{"formula": "Ba₃ZnTa₂O₉", "sg": "P6₃/mmc, no. 194", "case": "Ta and Zn on each other's sites, charge: 0", "xc": "ML-DFT (r2SCAN)", "E_f (close antisite pair) [eV]": 1.2}
{"formula": "TmRuSi", "sg": "Pnma, no. 62", "case": "Ru and Si on each other's sites, charge: 0", "xc": "ML-DFT (r2SCAN)", "E_f (close antisite pair) [eV]": 2.4}
{"formula": "Sc3InCo", "sg": "Pm-3m", "case": "In and Sc on each other's sites, charge: 0", "xc": "ML-DFT (r2SCAN)", "E_f (close antisite pair) [eV]": 1.9}
{"formula": "MnGaBi", "sg": "P4/nmm, no. 129", "case": "Ga and Mn on each other's sites, charge: 0", "xc": "ML-DFT (r2SCAN)", "E_f (close antisite pair) [eV]": 1.0}
{"formula": "In₂B₃", "sg": "C2/m, no. 12", "case": "B and In on each other's sites, charge: 0", "xc": "ML-DFT (r2SCAN)", "E_f (close antisite pair) [eV]": 3.5}
{"formula": "VAl", "sg": "Pm-3m, no. 221", "case": "Al and V on each other's sites, charge: 0", "xc": "ML-DFT (r2SCAN)", "E_f (close antisite pair) [eV]": 1.0}
{"formula": "La6Mg23P", "sg": "Fm-3m", "case": "La and Mg on each other's sites, charge: 0", "xc": "ML-DFT (r2SCAN)", "E_f (close antisite pair) [eV]": 1.8}
{"formula": "Hg₃V₂O₈", "sg": "P-1, no. 2", "case": "Hg and V on each other's sites, charge: 0", "xc": "ML-DFT (r2SCAN)", "E_f (close antisite pair) [eV]": 3.2}
{"formula": "Y₂RhZn", "sg": "P2₁/m, no. 11", "case": "Rh and Y on each other's sites, charge: 0", "xc": "ML-DFT (r2SCAN)", "E_f (close antisite pair) [eV]": 3.6}
{"formula": "Mg2CuAl", "sg": "P4mm", "case": "Al and Cu on each other's sites, charge: 0", "xc": "ML-DFT (r2SCAN)", "E_f (close antisite pair) [eV]": 0.3}
{"formula": "SbGaO₃", "sg": "C2/c, no. 15", "case": "Sb and Ga on each other's sites, charge: 0", "xc": "ML-DFT (r2SCAN)", "E_f (close antisite pair) [eV]": 2.1}
{"formula": "W2VAl", "sg": "Fm-3m", "case": "Al and V on each other's sites, charge: 0", "xc": "ML-DFT (r2SCAN)", "E_f (close antisite pair) [eV]": 0.0}
{"formula": "AgZn2PS4", "sg": "Pmn21", "case": "Ag and Zn on each other's sites, charge: 0", "xc": "ML-DFT (r2SCAN)", "E_f (close antisite pair) [eV]": 0.4}
{"formula": "AlInO4", "sg": "P21/c", "case": "Al and In on each other's sites, charge: 0", "xc": "ML-DFT (r2SCAN)", "E_f (close antisite pair) [eV]": 0.3}
{"formula": "CaNi₄Sn₂", "sg": "I4/mcm, no. 140", "case": "Ni and Sn on each other's sites, charge: 0", "xc": "ML-DFT (r2SCAN)", "E_f (close antisite pair) [eV]": 1.8}
{"formula": "Cu₂HgGeS₄", "sg": "Pmn2₁, no. 31", "case": "Ge and S on each other's sites, charge: 0", "xc": "ML-r2SCAN+rVV10", "E_f (close antisite pair) [eV]": 2.7}
{"formula": "Ge11Si18As3", "sg": "P1", "case": "As and Si on each other's sites, charge: 0", "xc": "ML-DFT (r2SCAN)", "E_f (close antisite pair) [eV]": -0.2}
{"formula": "Ag2AlGeTe4", "sg": "Pmn21", "case": "Al and Ag on each other's sites, charge: 0", "xc": "ML-r2SCAN+rVV10", "E_f (close antisite pair) [eV]": 0.3}
{"formula": "Sc₂Se", "sg": "C2/m, no. 12", "case": "Sc and Se on each other's sites, charge: 0", "xc": "ML-DFT (r2SCAN)", "E_f (close antisite pair) [eV]": 3.7}
{"formula": "LaY₃Hf₃Mg₁₂Co₈", "sg": "I4mm, no. 107", "case": "Y and Co on each other's sites, charge: 0", "xc": "ML-DFT (r2SCAN)", "E_f (close antisite pair) [eV]": 2.1}
{"formula": "TaPt₃", "sg": "Pmmn, no. 59", "case": "Pt and Ta on each other's sites, charge: 0", "xc": "ML-DFT (r2SCAN)", "E_f (close antisite pair) [eV]": 2.4}
{"formula": "Mn₂Si", "sg": "P6₃/mmc, no. 194", "case": "Si and Mn on each other's sites, charge: 0", "xc": "ML-DFT (r2SCAN)", "E_f (close antisite pair) [eV]": 1.4}
{"formula": "RhSc6Ge6", "sg": "P6/mmm", "case": "Sc and Rh on each other's sites, charge: 0", "xc": "ML-DFT (r2SCAN)", "E_f (close antisite pair) [eV]": 1.9}
{"formula": "PbBiVO₅", "sg": "C2/m, no. 12", "case": "Pb and V on each other's sites, charge: 0", "xc": "ML-DFT (r2SCAN)", "E_f (close antisite pair) [eV]": 2.8}